Estimates, from a fitted model

# ML-estimated enthalpy of formation [eV/atom]; ML-estimated total thermal conductivity [W/(m K)]
Br$_3$HgRb = -1.19 0.38
Pd$_2$C$_3$ = 0.24 27
Mn3Pd4 (space group R-3) = -0.39 35
Eu$_3$Ca$_2$K$_2$F$_{12}$ = -3.90 1.9
Ga$_3$Sm = -0.58 28
SrY2CuO5 = -3.08 2.8
BiZrBr$_3$Cl$_4$ = -1.39 0.59
Na2Te5 = -0.43 0.75
Sr5TcW6O19 = -2.55 2.7
VYSe$_4$ = -1.21 1.8
Pd$_2$Ni$_3$Se$_4$S$_3$ = -0.38 4.8
SiPt3 = -0.59 5.4
Cu$_3$TlTe$_2$ = -0.16 0.62
ScRb$_3$Br$_6$ = -2.04 0.66
hexagonal SFe$_2$ (space group P6$_3$/mmc) = -0.32 3.5
Ti$_2$Ag$_5$Cl$_{13}$ = -1.21 0.42
Ti$_{14}$Cu$_{51}$ = -0.07 28
VCl$_5$ (vanadium pentachloride) = -1.08 1.3
Rb$_2$Si$_6$Bi$_7$ = -0.08 2.6
C4HgAuN4 = 0.51 2.0
Pt$_4$Cu$_8$Ho$_{16}$Ba$_{17}$O$_{57}$ = -2.85 1.8
B$_{0.02}$Ca$_{0.98}$F$_2$ = -4.24 7.5
GaHfOs$_2$ = -0.47 23
PbZr$_4$ = -0.33 11
PbCa = -0.61 32
Mg$_3$YH$_9$ = -0.36 4.2
Cd2H3I = -0.07 1.5
Cs$_2$TeO$_6$ = -1.06 1.0
GaClO = -1.89 6.4
RuK$_2$O$_3$ = -1.53 2.4
Ta3.6Nb0.4N5 = -1.23 12
CaFe2O4-type strontium scandate = -3.73 4.4